Compound & Space group & Case & Method & Remark & Result \\
\hline
MgPdAs & F-43m, #216 & (111) face & ML-RPBE & - & E$_{ads}$ of OH (RPBE) -0.6 eV \\
LiAg2VO4 & Pmn21 & (010) surface & ML-r²SCAN & - & surface energy 0.4 J/m^2 \\
Ca$_{3}$MgSnSe$_{5}$ & R3m, #160 & - & ML-r²SCAN+rVV10 & - & shear elastic modulus 34 GPa \\
TaNTe$_{5}$ & Cmcm, #63 & - & ML-r²SCAN+D4 & - & bulk modulus 26 GPa \\
Mg$_{2}$FeCr$_{3}$O$_{8}$ & R-3m, #166 & - & ML-r²SCAN & - & estimated band gap E$_{g}$ 1.3 eV \\
a-SiO$_{2}$ with a Tc$_{3}$Pb overlayer & - & - & ML-r²SCAN & a learned potential made the glass & work of separation with slabs frozen at the interface geometry 0.1 J/m^2 \\
Ge2TeSe & Pm & - & ML-B3LYP & without LO-TO splitting & highest phonon wavenumber at q = 0 (without LO–TO splitting) 178 cm^-1 \\
Zr$_{5}$AgIn$_{2}$ & P-4m2, #115 & - & ML-r²SCAN & - & ΔE$_{f}$ -0.2 eV atom⁻¹ \\
Ca$_{3}$GaP$_{3}$ & Cmce, #64 & - & ML-HSE & - & ε$_{∞}$ 7.7 \\
Mg$_{2}$VN$_{3}$ & P-1, #2 & - & ML-r²SCAN & - & optical dielectric constant calculated with r2SCAN 6.5 \\
TaH4SnBO4 & Pna21 & - & ML-r²SCAN, averaged at 300 K, over all directions & - & average effective mass of holes 2.0 m₀ \\
amorphous Al73B27 oxynitride with 16% N & - & - & ML-r²SCAN & a learned potential made the glass & static dielectric constant ε$_{0}$ 8 \\